Surrogate-model predictions

Formula	Theory	Remark	Work of separation [J/m²]
film of rhombohedral Ni<sub>3</sub>S<sub>2</sub> (01-12) on rhombohedral Bi<sub>2</sub>Se<sub>3</sub> (0001)	ML-estimated r2SCAN+rVV10	this method failed a lab check: work of separation	1.1
R-3m Al4C3(0001) on P21/c Ag2SiS3(10-1)	ML-estimated r2SCAN+rVV10	-	0.5
film of cubic SrTl (111) on tetragonal HfSiO<sub>4</sub> (100)	ML-estimated r2SCAN+rVV10	this method failed a lab check: work of separation	1
film of cubic NbO (100) on trigonal PtTe<sub>2</sub> (0001)	ML-estimated r2SCAN+rVV10	-	1.6
P4/mmm TiAlN2(001) [rock salt (100)] on Fm-3m CaO(100)	ML-estimated r2SCAN+rVV10	this method failed a lab check: work of separation	1.3
film of monoclinic Ni<sub>3</sub>Sn<sub>4</sub> (100) on hexagonal Zr (10-11)	ML-estimated r2SCAN+rVV10	-	3.5
film of cubic CaF<sub>2</sub> (110) on cubic NaF (100)	ML-estimated r2SCAN+rVV10	-	0.6
film of rhombohedral HgIn (10-14) on TaN (10-11) [P-6m2]	ML-estimated r2SCAN+rVV10	-	2.7